## K0.5Na0.5Ta0.75Nb0.25O3/KNbO3 heterostructure, coherently strained to (001)-oriented LaGaO3
an ML model of a dielectric-dependent hybrid with spin–orbit coupling results
remark: this method failed a lab check
Ec(KNbO3) - Ec(K0.5Na0.5Ta0.75Nb0.25O3): -0.62 eV